Estimates, from a fitted model

# ML-estimated thermal conductivity [W/(m K)]; ML-estimated heat of formation [eV per atom]; ML-estimated shear modulus [gigapascals]
YbGaO3 6.0 -3.0 90
BaCl1.99Br0.01 1.65 -3.0 14
HoSbS 14.1 -1.6 40
Sc2Se3 (scandium sesquiselenide) 2.88 -1.9 34
SmAu2SBr6Cl 0.468 -0.9 6.9
TiN0.24Sb0.72 5.4 -0.9 55
Cs3.9Rb0.1PbCl6 0.311 -2.0 6.2
Ce4As5S2 1.74 -1.6 42
Sr3Bi2Te6 [R-3m] 0.76 -1.1 19
Ba3Al2As4 1.23 -1.1 25
Ca3.7Er0.3Bi3 0.80 -1.0 22
EuSe3 2.49 -1.2 21
Zn3Sn3Te6As10 1.16 -0.21 21
Gd2.94Fe5Pb0.06O12 4.27 -2.5 70
Mg1.11Tm0.001Mo0.889O4 2.71 -2.4 34
SrGe7N10 7.7 -0.34 73
CaNiSiO4 4.03 -2.7 68
Mn2Hg3Bi4Te11 0.65 -0.27 16
SbTeH3Se3Cl6 0.65 -0.47 6.0
Cu1.5Ni0.5O 3.74 -0.67 21
Ge2.94Si0.06NiP4 [I-42m, No. 121] 7.6 -0.20 49
Sr6Nd4Zr3O18 2.23 -3.6 67
GaSb0.2As0.8 11.6 -0.36 43
BaBe2As2 4.21 -0.74 44